Estimates for ideal, clean interfaces

t-ZrO₂(101)/trigonal SrMg₂N₂(0001) was studied in estimated r2SCAN+rVV10, where its work of separation W_sep equals 1.82 J m-2.
body-centered cubic Mo(110)/hexagonal Hf(0001) was studied in estimated r2SCAN+rVV10, where its work of separation W_sep equals 4.75 J m-2.
hexagonal Hf₅Ge₃(101̄0)/hexagonal Ti₂InN(101̄0) was studied in estimated r2SCAN+rVV10, where its work of separation W_sep equals 1.9 J m-2.
Within estimated r2SCAN+rVV10, hexagonal ZnS(0001)B/trigonal HfS₂(0001) is found to have a work of separation W_sep of 0.18 J m-2.
cubic Sr₃SnO(110)/monoclinic ScNbO₄(010) was studied in estimated r2SCAN+rVV10 (remark: this method failed a lab check: work of separation), where its work of separation W_sep equals 0.96 J m-2.
Within estimated r2SCAN+rVV10, Pb(001) in contact with V₂O₅(001) (remark: this method failed a lab check: a work of adhesion's change between two substrates) is found to have a work of separation W_sep of 0.62 J m-2.
Within estimated r2SCAN+rVV10, tetragonal CoPt(101)/monoclinic TaSb₂(201̄) is found to have a work of separation W_sep of 2.42 J m-2.
TaN(101̄1) (P6̄2m)/tetragonal MoSi₂(101) was studied in estimated r2SCAN+rVV10, where its work of separation W_sep equals 3.16 J m-2.
P6/mmm LaZn5(10-10) on Cmc21 Bi2GeO5(110) was studied in estimated r2SCAN+rVV10 (remark: this method failed a lab check: work of separation), where its work of separation W_sep equals 2.35 J m-2.
orthorhombic LaAsTe(001)/tetragonal AlGaAs₂(112) [zincblende (110)] was studied in estimated r2SCAN+rVV10, where its work of separation W_sep equals 0.63 J m-2.
Within estimated r2SCAN+rVV10, cubic HoTl(100)/cubic C(111) (remark: this method failed a lab check: work of separation) is found to have a work of separation W_sep of 4.43 J m-2.
Within estimated r2SCAN+rVV10, cubic CoSi₂(110)/orthorhombic SrBi₂Ta₂O₉(100) (remark: this method failed a lab check: work of separation) is found to have a work of separation W_sep of 1.97 J m-2.
Within estimated r2SCAN+rVV10, P-6m2 MoP(10-10) on Fm-3m CaSe(100) (remark: this method failed a lab check: work of separation) is found to have a work of separation W_sep of 0.67 J m-2.
R32 Ni3Se2(10-11) on I-4 Ni3P(110) was studied in estimated r2SCAN+rVV10, where its work of separation W_sep equals 1.71 J m-2.
R-3c Ga2O3(0001) on Cmc21 Si2N2O(010) was studied in estimated r2SCAN+rVV10, where its work of separation W_sep equals 2.55 J m-2.
bct In(101)/hexagonal Si₃N₄(112̄0) was studied in estimated r2SCAN+rVV10 (remark: this method failed a lab check: work of separation), where its work of separation W_sep equals 2.02 J m-2.
Within estimated r2SCAN+rVV10, tetragonal Ir₃Si(001)/orthorhombic Ru₂Si(001) is found to have a work of separation W_sep of 4.74 J m-2.
Within estimated r2SCAN+rVV10, P42/mnm RuO2(100) on Ama2 Sr2GeSe4(100) (remark: this method failed a lab check: work of separation) is found to have a work of separation W_sep of 0.61 J m-2.
orthorhombic BaAg₂(011)/cubic PrB₆(111) was studied in estimated r2SCAN+rVV10, where its work of separation W_sep equals 1.07 J m-2.
Within estimated r2SCAN+rVV10, Pnma TiB(001) on I4/m Ti5Te4(110) is found to have a work of separation W_sep of 1.88 J m-2.
Within estimated r2SCAN+rVV10, cubic ZrN(100)/B2 NdHg(110) is found to have a work of separation W_sep of 1.75 J m-2.
Within estimated r2SCAN+rVV10, hexagonal Y₅Ge₃(101̄0)/cubic Laves phase YRh₂(110) is found to have a work of separation W_sep of 3.51 J m-2.
Pm-3m TiRe(110) on Pm-3m HfRu(100) was studied in estimated r2SCAN+rVV10, where its work of separation W_sep equals 5.38 J m-2.
Within estimated r2SCAN+rVV10, tetragonal NdOBr(001)/tetragonal Ba₂ZnN₂(001) is found to have a work of separation W_sep of 0.45 J m-2.
Within estimated r2SCAN+rVV10, hexagonal InN(0001)A/hexagonal CaAgP(0001) is found to have a work of separation W_sep of 2.04 J m-2.
Within estimated r2SCAN+rVV10, Pna21 ZnGeN2(010) on Fd-3m MgIn2S4(100) is found to have a work of separation W_sep of 1.27 J m-2.
Within estimated r2SCAN+rVV10, orthorhombic SrSi₆N₈(010)/rhombohedral InBO₃(101̄4) is found to have a work of separation W_sep of 2.45 J m-2.
cubic KBr(100)/monoclinic Sc₂Si₂O₇(010) was studied in estimated r2SCAN+rVV10, where its work of separation W_sep equals 0.7 J m-2.
L12 VRh₃(100)/body-centered cubic Ta(100) was studied in estimated r2SCAN+rVV10, where its work of separation W_sep equals 5.11 J m-2.
Within estimated r2SCAN+rVV10, B2 NdCd(100)/hexagonal close-packed Os(0001) is found to have a work of separation W_sep of 3.65 J m-2.
Within estimated r2SCAN+rVV10, trigonal Zr₅Te₆(101̄0)/full-Heusler Co₂FeSi(111) is found to have a work of separation W_sep of 2.87 J m-2.
Within estimated r2SCAN+rVV10, Ni(001) on WSi-ended W5Si3(110) (W5Si3 structure) (remark: this method has passed no lab check, and failed one on pairs that react) is found to have a work of separation W_sep of 4.97 J m-2.